Machine-learning estimates for materials that may not exist (not first-principles results):

[ML-DFT-LDA] Ga5AuIn3 [P63/mcm]: bulk modulus B_0 = 69 GPa
[ML-DFT (r2SCAN)] Ni2Ge3O8 [P21/c]: bulk modulus B_0 = 150 GPa